Calculated results with some random noise added

Formula & Symmetry & System & Functional & Remark & Result \\
\hline
CuAu-I ordered InGaAs2 & P-4m2 & Si on In's site next to interstitial H, an ordered alloy & approximate HSE & - & transition level above valence band (+2/0) 0.56 eV \\
rhombohedral LaAlO3 & R-3c, rhombohedral & aluminum–oxygen divacancy & approximate HSE & - & transition level above valence band (-1/-2) 3.91 eV \\
GaN & - & complex of a lithium atom occupying a gallium lattice site and a manganese atom occupying a gallium lattice site & approximate HSE & - & transition level above valence band (-1/-2) 1.77 eV \\
monoclinic ZrO2 & - & complex of a gallium atom occupying a zirconium lattice site and a magnesium atom occupying a zirconium lattice site & approximate HSE & the host may rearrange around Ga_Zr–Mg_Zr(-1) & transition level above valence band (-1/-3) 1.68 eV \\
cubic diamond (C) & - & complex of a carbon interstitial and hydrogen at an interstitial site & approximate HSE & - & transition level above valence band (+1/0) 1.14 eV \\
α-quartz SiO2 & P3221, trigonal & complex of a fluorine atom occupying an oxygen lattice site and a tin atom occupying a silicon lattice site & approximate HSE & the host may rearrange around F_O–Sn_Si(-1) & transition level above valence band (0/-1) 4.75 eV \\
beta-Si3N4 & P63/m & Mg on Si's site next to Si on N's site & approximate HSE & - & transition level above valence band (0/-1) 3.46 eV \\
monoclinic HfO2 & P21/c, monoclinic & complex of a carbon atom occupying an oxygen lattice site and fluorine at an interstitial site & approximate HSE & C_O–F_i(+1) can rearrange into a lower defect; C_O–F_i can rearrange into a lower defect & transition level above valence band (+1/0) 3.13 eV \\
beta-Ga2O3 & C2/m & Sn on Ga's site next to interstitial O & approximate HSE & Sn_Ga–O_i(+1) is lower with its parts further apart & transition level above valence band (+1/-1) 2.22 eV \\
θ-Al2O3 & C2/m, monoclinic & complex of a silicon atom occupying an aluminum lattice site and a silicon atom occupying an aluminum lattice site & approximate HSE & - & transition level above valence band (+2/0) 5.37 eV \\
4H-SiC & P63mc, hexagonal & complex of a nitrogen atom occupying a carbon lattice site and an oxygen atom occupying a carbon lattice site & approximate HSE & - & transition level above valence band (+3/+2) 1.04 eV \\
CaF2 & Fm-3m, cubic & complex of an yttrium atom occupying a calcium lattice site and an yttrium atom occupying a calcium lattice site & approximate HSE & the host may rearrange around Y_Ca–Y_Ca(0); the host may rearrange around Y_Ca–Y_Ca(-1) & transition level above valence band (0/-1) 8.34 eV \\
zinc-blende GaAs & F-43m & Ga on As's site next to In on Ga's site & approximate HSE & - & transition level above valence band (+1/0) 0.37 eV \\
ordered Hf0.5Zr0.5O2 & Pc, monoclinic & complex of a magnesium atom occupying a hafnium lattice site and a nitrogen atom occupying an oxygen lattice site, an ordered alloy & approximate HSE & - & transition level above valence band (+3/+2) 1.22 eV \\
rutile TiO2 & - & complex of a magnesium atom occupying a titanium lattice site and an oxygen vacancy & approximate HSE & sensitive to the host's soft mode; the host may rearrange around Mg_Ti–v_O(+2) & transition level above valence band (+2/0) 0.9 eV \\
h-BN & P63/mmc & Mg on B's site next to a vacancy of N & approximate HSE & - & transition level above valence band (0/-1) 4.31 eV \\
MgO & Fm-3m & Li on Mg's site next to Ti on Mg's site & approximate HSE & - & transition level above valence band (+1/0) 3.33 eV \\
zircon (ZrSiO4) & - & oxygen–silicon divacancy & approximate HSE & the host may rearrange around v_O–v_Si(+1); v_O–v_Si can rearrange into a lower defect & transition level above valence band (+1/-2) 2.95 eV \\
InGaZnO4 & P2/m, monoclinic & complex of a tungsten atom occupying an indium lattice site and antisite zinc on the gallium sublattice, an ordered alloy & approximate HSE & - & transition level above valence band (+2/+1) 2.28 eV \\
rutile SnO2 & P42/mnm & N on O's site next to interstitial H & approximate HSE & - & transition level above valence band (+2/+1) 0.26 eV \\
molybdenite (MoS2) & P63/mmc, hexagonal & complex of a chlorine atom occupying a sulfur lattice site and a rhenium atom occupying a molybdenum lattice site & approximate HSE & at or just beyond a band edge in HSE06 & transition level above valence band (0/-1) 1.58 eV \\
cubic Y2O3 & Ia-3, cubic & oxygen divacancy & approximate HSE & - & transition level above valence band (0/-1) 4.81 eV \\
AlN & - & complex of a carbon atom occupying a nitrogen lattice site and a zinc atom occupying an aluminum lattice site & approximate HSE & C_N–Zn_Al(+3) has rearranged away from the named sites & transition level above valence band (+3/0) 1.01 eV \\
zincblende Si0.5Ge0.5 & - & complex of a carbon atom occupying a silicon lattice site and a silicon vacancy, an ordered alloy & approximate HSE & C_Si–v_Si(+2) can rearrange into a lower defect; C_Si–v_Si can rearrange into a lower defect; at or just beyond a band edge in HSE06 & transition level above valence band (+2/+1) 0.06 eV \\